We used a machine-learned model to estimate what the named method would give for every value below; these are not calculations or measurements. Some random noise has been added.

Surrogate HSE06 neutral-state binding energy for the Nb-on-Ge substitution and Ni on the Ge sublattice side by side in SiGe, ordered as zinc blende (the real alloy is random): about 1.4 eV.
With surrogate HSE06, the neutral binding energy (referenced to the two isolated neutral defects, positive if pairing is favoured) for the nearest-neighbour pair of one Bi atom in place of a host Ca atom and B occupying one Ca site in fluorite CaF2 is 1.0 eV.
The surrogate r2SCAN prediction for the interfacial segregation energy of the W interstitial at the amorphous SnO2/Si(001) interface (remark: an idealized interface; a learned potential made the glass) is 0.1 eV.
Based on surrogate r2SCAN+rVV10, the separation energy per unit area (after relaxation, impurity kept on the side that minimizes the energy) for a layer of Mo(110) on a substrate of TaN-ended Ta2N(11-21) (ε-Fe2N structure) with 5.9e14 atoms/cm² of Ti sandwiched between them (remark: this method has passed no lab check, and failed one on pairs that react) is estimated at about 4.28 J/m2.
For Na(110) bonded to TiO2-ended cubic perovskite-type SrTiO3(001) with an amount of C equivalent to 1.33 ML in between (remark: not checked against measurements), we find the surrogate r2SCAN relaxed interfacial work of separation to be about 0.2 J/m2.
Note on the In_Ge substitutional defect with P substituting for Si as its nearest neighbour in SiGe: neutral-pair binding energy (positive when the pair is more stable than its separate neutral parts) with surrogate HSE06 is about 1.9 eV.
With surrogate r2SCAN, the dopant segregation energy (best interface site relative to the semiconductor interior, negative if the interface is preferred) for an interstitial H atom at the Mo (bcc)/Ge(001) interface (remark: an idealized interface) is -1.32 eV.
Using surrogate r2SCAN, we find that the segregation energy per atom (most stable interface position minus a position inside the semiconductor) for an interstitial O atom at an interface site in the Y/Si(110) stack (remark: an idealized interface) is about -2.9 eV.
Surrogate HSE06 pair binding energy for cubic BN containing one Br atom in place of a host N atom and interstitial Fe as nearest neighbours (remark: all defects neutral): -0.7 eV.
Using surrogate r2SCAN+rVV10, we find that the separation energy per unit area (after relaxation, impurity kept on the side that minimizes the energy) for the K(110)/wurtzite-type GaN(10-10) boundary decorated with Si at 10.9 atoms per nm² (remark: this method failed its lab check) is 1.2 J/m².
Method: surrogate r2SCAN+rVV10; property: relaxed separation energy per unit area; structure: a layer of W(110) on a substrate of HfN(110) (rock salt structure) with Cl at 3/4 monolayer coverage sandwiched between them (remark: this method has passed no lab check, and failed one on pairs that react); value: about 0.9 J/m².
Result for an interface between Be and Ge(111) containing a single C atom replacing Ge (remark: an idealized interface), surrogate r2SCAN level, best-site segregation energy: -0.7 eV.
The pair binding energy (energy of the isolated neutral defects minus that of the neutral pair) for a single Si atom replacing Ge in the first coordination shell of Pd at an interstitial site in germanium, according to surrogate HSE06, is 0.6 eV.
For an extra Ni atom between lattice sites at the junction of FeGe (FeSi type) and Ge(110) (remark: an idealized interface), the surrogate r2SCAN segregation energy is about -1.5 eV.
